# Neural-network predictions for materials that may not exist (not first-principles results)

crystal, symmetry, system, method, remark, result
Y5PtZn4, "P4/mmm, #123", -, ML-r2SCAN, -, elastic constant C33 111 GPa
TaCuIBrCl4, Immm, -, ML-r2SCAN+rVV10, -, estimated direct band gap 1.3 eV
"TiB(001) on a SnBi2S4(0001) [R-3m] substrate, lattice match 2", -, -, ML-r2SCAN+rVV10 with HSE06 band edges, this method failed a lab check, p-SBH 0.9 eV
Ag2CdGeSe4, I-4, "(102) surface, from the bulk band edges", ML-r2SCAN+rVV10, -, electron affinity (EA) 5.3 eV
HfAg6Rh, Pm, -, ML-r2SCAN, -, interband ε_2 at 1.25 eV 31
FeRh(100) on a hexagonal ZnS(10-10) substrate, -, -, ML-r2SCAN+rVV10, -, interface dipole -0.8 eV
Co2MnSi6, "C222, #21", -, ML-r2SCAN, -, λ × ρ_0 49 ×10⁻¹⁶ Ω m²
Lu2SiO5, "C2/c, #15", "As incorporated on the Si sublattice, in the growth regime where the defect forms most readily", ML-r2SCAN with HSE06 band edges, further charges may be stable, charge-state 0 formation energy (E_F at the VB maximum) 1.9 eV
CaInF5, "C2/c, #15", native F interstitial, ML-r2SCAN with HSE06 band edges, further charges may be stable, E_c − ε(0/-) 5.0 eV
WC(11-20) on a NdSe2(100) substrate, -, -, ML-r2SCAN+rVV10, -, shortest nearest-neighbour distance across the interface 2.4 Å
K2PtS2, Immm, -, ML-r2SCAN + SOC, -, valence-band spin-splitting energy 0.0 meV
SrNpBr6, "R-3, #148", -, ML-r2SCAN+U, -, magnetic moment per atom 0.37 Bohr magnetons per atom
Sr2Ni4PN3, "P-3m1, #164", -, ML-r2SCAN, -, optical reflectivity R at 450 nm 35 %
SrZnAl2, "Cmcm, #63", -, ML-r2SCAN, -, optical absorption per unit volume of a small spherical particle in water between 700 and 1350 nm 5.7 μm²/μm³
Ni2GaSe3, "P-3m1, #164", -, ML-r2SCAN+rVV10, -, optical reflectivity R at 450 nm 52 %
TiFe2Sn2, "I4/mmm, #139", -, ML-r2SCAN, "probably metallic, and in good metals electrons carry most of the heat", minimum lattice thermal conductivity κ_min 0.68 W m-1 K-1